Rough figures, taken from calculations and perturbed at random

| Formula | Space group | System | Functional | Remark | Result |
|---|---|---|---|---|---|
| ferroelectric orthorhombic HfO2 | - | magnesium at a hafnium site beside a C_O substitution | approximate HSE06 | the host may rearrange around C_O(+4) | defect-pair binding energy for C_O(+4) + Mg_Hf(-2) → C_O–Mg_Hf(+2) 3.19 eV |
| wurtzite AlN | P63mc | Ca_Al substitution next to S in place of one N atom | approximate HSE06 | - | location of ε(+2/+1) above the valence band edge 0.53 eV |
| bixbyite In2O3 | - | Si_In-V_O complex | approximate HSE06 | - | E_B (neutral) 0.58 eV |
| quartz (SiO2) | P3221 | F on O's site next to a vacancy of O | approximate HSE06 | - | transition level above valence band (0/-1) 5.3 eV |